Machine-learning estimates, not calculations

ML-estimated HSE06 predicts that Ca_Al-F_O in alpha-aluminum(III) oxide [R-3c, no. 167] has a complex binding energy (positive = bound) for Ca_Al⁰ + F_O⁺ ⇌ (Ca_Al–F_O)⁺ of 0.63 eV.
ML-predicted HSE06 predicts that O_N-Sn_B in zincblende boron nitride has a complex binding energy (positive = bound) for O_N⁺ + Sn_B⁺ ⇌ (O_N–Sn_B)²⁺ of -0.72 eV.